ML-r²SCAN+rVV10 with HSE06 band edges predicts that OsSi(110) with a K2Te(110) overlayer has a valence offset (film less substrate) of -1.87 eV.
ML-r²SCAN+rVV10 with HSE06 band edges gives CuAlS2(101) with an InP(111)B overlayer, fit 2 a valence offset (film less substrate) of 0.55 eV.
ML-r²SCAN+rVV10 with HSE06 band edges gives LaOF(100) with a SrF2(110) overlayer a valence offset (film less substrate) of -2.88 eV.
ML-r²SCAN+rVV10 with HSE06 band edges gives I-42d AgGaS2(110) on Fm-3m HfO2(110) a valence offset (film less substrate) of 2.17 eV.
ML-r²SCAN+rVV10 with HSE06 band edges gives SrMg2Bi2(0001) with a Sr4P2O(001) overlayer a valence offset (film less substrate) of -1.32 eV.
ML-r²SCAN+rVV10 with HSE06 band edges gives Fm-3m BaF2(111) on I-4 Cu2ZnSnS4(100), fit 2 a valence offset (film less substrate) of -3.38 eV.
ML-r²SCAN+rVV10 with HSE06 band edges predicts that Xe(110) with a ThO2(110) overlayer has a valence offset (film less substrate) of 2.30 eV.
ML-r²SCAN+rVV10 with HSE06 band edges predicts that TbVS4(100) (I4_1/amd) with a ZnSnP2(100) overlayer (remark: 4f levels left out) has a valence offset (film less substrate) of 1.30 eV.